Machine-learning estimates, not calculations

formula & theory & interfacial work of separation [J m-2] \\
\hline
RuAs2(010) covered by BaCO3(001) & ML-r2SCAN+rVV10 & 0.33 \\
Ca4P2O(001) covered by Al4CO4(010) & ML-r2SCAN+rVV10 & 0.69 \\